formula & theory & remark & valence band discontinuity ΔE$_v$ (positive if higher in BiAlO$_3$) [eV] \\
\hline
BiAlO$_3$/SrZrO$_3$ heterostructure, strained to KTa$_{0.25}$Nb$_{0.75}$O$_3$ (001) & an ML model of a dielectric-dependent hybrid+SOC & this method failed a lab check & 1.00 \\